Surrogate-model predictions

crystal  functional  remark  work of separation [J m⁻²]
R-3m Bi(01-12) on Pm-3n V3Si(110)  surrogate r2SCAN+rVV10  -  2.98
tetragonal BaHI(001) on trigonal BiPO4(10-10)  surrogate r2SCAN+rVV10  -  0.29
hexagonal PtSb(10-11) on fcc Pb(111)  surrogate r2SCAN+rVV10  -  1.69
cubic TmMg(110) on C15 PrMg2(110)  surrogate r2SCAN+rVV10  -  1.87
I4/mcm Nb5Ge3(211) on P-421m BaSe3(100)  surrogate r2SCAN+rVV10  this method failed a lab check: work of separation  2.41
I4/mmm MoSi2(001) on R-3m HgIn(10-14)  surrogate r2SCAN+rVV10  -  1.49
trigonal Ta2C(0001) on cubic Fe(110)  surrogate r2SCAN+rVV10  -  5.19
cubic SrHg(111) on cubic Si(110)  surrogate r2SCAN+rVV10  this method failed a lab check: work of separation  1.84
hexagonal HfB2(0001) on hexagonal Ti(10-11)  surrogate r2SCAN+rVV10  -  6.98
Pm-3n Nb3Au(100) on I-4 Cu2ZnSnS4(100)  surrogate r2SCAN+rVV10  this method failed a lab check: work of separation  3.07
L21 Co2MnAl(110) on tetragonal Hf2Si(101)  surrogate r2SCAN+rVV10  -  3.73
perovskite YScO3(100) on half-Heusler YPtSb(110)  surrogate r2SCAN+rVV10  -  1.25
tetragonal CuGaS2(110) on hexagonal BN(0001)  surrogate r2SCAN+rVV10  -  0.26
orthorhombic SrRuO3(100) on tetragonal CuInSe2(110)  surrogate r2SCAN+rVV10  this method failed a lab check: work of separation  1.37
Sr(001)/V-terminated SrVO3(001) (cubic perovskite type)  surrogate r2SCAN+rVV10  this method has passed no lab check, and failed one on pairs that react  2.47
tetragonal MgF2(110) on tetragonal CdZnTe2(112) [zincblende (110)]  surrogate r2SCAN+rVV10  -  0.53
orthorhombic P(010) on trigonal MgAl2C2(0001)  surrogate r2SCAN+rVV10  -  0.75
cubic TaC(100) on hexagonal CuS(0001)  surrogate r2SCAN+rVV10  -  1.77
fcc Cu(111) on hexagonal ZrNi3(10-11)  surrogate r2SCAN+rVV10  -  3.73
hexagonal Ho(0001) on orthorhombic PtSi(100)  surrogate r2SCAN+rVV10  -  4.08
L10 MnPt(001) on cubic HoTl(110)  surrogate r2SCAN+rVV10  -  2.81
Pa-3 PdAs2(100) on C2/m CuAl(001)  surrogate r2SCAN+rVV10  -  1.9
L12 HfIr3(100) on monoclinic Bi2In4S9(100)  surrogate r2SCAN+rVV10  this method failed a lab check: work of separation  2.81
cubic MgAl2O4(111) on β-K2SO4(100)  surrogate r2SCAN+rVV10  -  1.59
B2 VTc(111) on fluorite CaF2(111)  surrogate r2SCAN+rVV10  this method failed a lab check: work of separation  0.74
CsCl-type YbIn(100) on η′-Cu6Sn5(001)  surrogate r2SCAN+rVV10  -  2.25
P63/mmc Ti(10-10) on Fm-3m ZrN(100)  surrogate r2SCAN+rVV10  -  3.3
tetragonal HfH2(112) on HfO2(001) (Pbca)  surrogate r2SCAN+rVV10  this method failed a lab check: work of separation  1.8
hexagonal V2AlC(0001) on tetragonal Hf3Ge2(100)  surrogate r2SCAN+rVV10  -  3.8
MoSi2-type TaNi2(001) on B2 HoMg(100)  surrogate r2SCAN+rVV10  -  3.62
trigonal SnSe2(0001) on tetragonal BaHI(001)  surrogate r2SCAN+rVV10  -  0.2
orthorhombic SrSn(001) on monoclinic Ga2Se3(010)  surrogate r2SCAN+rVV10  this method failed a lab check: work of separation  1.11